formula	theory	density (d) [g/cc]
amorphous Y60Sb40 oxide	an ML model of a learned potential	4.9
glassy 77.3SiO₂–16Al₂O₃–6.7La₂O₃ (mol%)	an ML model of a learned potential	2.8